the Zr-Ag-Zn compound ZrAgZn4 (space group F-43m) was studied in ML-r²SCAN, where its reflectance (dip in reflectance) equals 46.1 %.
the Zr-Cu-In compound ZrCuIn2 (space group Cmcm) was studied in ML-r²SCAN, where its reflectance (dip in reflectance) equals 47.4 %.
Within ML-r²SCAN, the Co-Ni-Al compound CoNiAl2 (space group I4/mmm) is found to have a reflectance (dip in reflectance) of 36.1 %.
Within ML-r²SCAN, the Sm-Zn-Al compound SmZnAl (space group P6_3/mmc) is found to have a reflectance (dip in reflectance) of 36.8 %.
the Y-Rh-In compound Y2Rh2In (space group P4/mbm) was studied in ML-r²SCAN, where its reflectance (dip in reflectance) equals 52.4 %.
Within ML-r2SCAN+rVV10, ordered La3AsTe1.5Se0.5 (space group C2/m) is found to have a reflectance (dip in reflectance) of 11.2 %.
La2SrPt4Si3 (lanthanum strontium platinum silicide) (space group P-4m2) was studied in ML-r²SCAN, where its reflectance (dip in reflectance) equals 37.3 %.
Within ML-r²SCAN, Mg8V5Ag2PtW4 (space group C2/m) is found to have a reflectance (dip in reflectance) of 53.6 %.